Compound	Symmetry	Case	Functional	Remark	(+/0) charge transition level above the VBM [eV]
Ga4SbP3	Amm2, orthorhombic	H at an interstitial site	ML-DFT-HSE06	further charges may be stable	0.60
tetragonal potassium borohydride	-	Ca incorporated on the K sublattice	ML-DFT-HSE06	further charges may be stable	6.48
ZrPbCl6	P2/c, monoclinic	Cl monovacancy	ML-r²SCAN+rVV10 with HSE06 band edges	further charges may be stable	3.22
MgHg3Te4	P-43m	La on Hg's site	ML-r²SCAN+rVV10 with HSE06 band edges	further charges may be stable	0.76
B3 calcium selenide	-	native Se interstitial	ML-DFT-HSE06	further charges may be stable	0.55
Ag2SeO3 (silver selenite)	P2_1/c, monoclinic	Cl incorporated on the O sublattice	ML-r²SCAN with HSE06 band edges	further charges may be stable	1.78
Na3Ba2PaSe6	F-43m, cubic	Ca incorporated on the Na sublattice	ML-DFT-HSE06	further charges may be stable	2.35
Ni2Sc2O7	Fd-3m	Ni on Sc's site	ML-r²SCAN with HSE06 band edges	further charges may be stable	0.78
Ca3WO6 (tricalcium tungstate)	R-3, rhombohedral	H at an interstitial site	ML-DD-RSH-CAM	further charges may be stable	4.84
Ba4CaO5	I4/m, tetragonal	Li incorporated on the Ca sublattice	ML-DFT-HSE06	further charges may be stable	0.34
Rb2TlAs	P2_1/m, monoclinic	As monovacancy	ML-DFT-HSE06	further charges may be stable	0.79
Ga4Sb3As	P-43m, cubic	Si incorporated on the Ga sublattice	ML-r²SCAN+rVV10 with HSE06 band edges	further charges may be stable	0.50
TiS2 (titanium disulfide)	R-3m, rhombohedral	F incorporated on the S sublattice	ML-DFT-HSE06	further charges may be stable	0.62
Ba3SrHg2W2O12	R3m	La on Sr's site	ML-r²SCAN with HSE06 band edges	further charges may be stable	3.11
HfTiO4 (hafnium titanate)	P-1, triclinic	Ta incorporated on the Ti sublattice	ML-DD-RSH-CAM	further charges may be stable	4.70
ZnGeSbP	Cc	P vacancy	ML-r²SCAN with HSE06 band edges	further charges may be stable	0.19
BaIr2S4	P2_1/m, monoclinic	N incorporated on the S sublattice	ML-DFT-HSE06	further charges may be stable	0.17
YVSe4	P2_1/c, monoclinic	native Se interstitial	ML-r²SCAN with HSE06 band edges	further charges may be stable	0.40
ThNiO3	I4mm, tetragonal	O monovacancy	ML-DD-RSH-CAM	further charges may be stable	3.61
MgCd3Te4	P-43m, cubic	In incorporated on the Cd sublattice	ML-DD-RSH-CAM	further charges may be stable	2.32
UOBr3 (uranium oxytribromide)	P4_2/mnm, tetragonal	native Br interstitial	ML-DFT-HSE06	further charges may be stable	1.24
Sr3ZnO4	Cmmm	Li on Sr's site	ML-DD-RSH-CAM	further charges may be stable	1.31
Sr4Hf3SnO12	P-1, triclinic	La incorporated on the Sr sublattice	ML-r²SCAN with HSE06 band edges	further charges may be stable	5.38
CaBeSi2Sb4	I-4, tetragonal	Sb monovacancy	ML-DD-RSH-CAM	further charges may be stable	0.26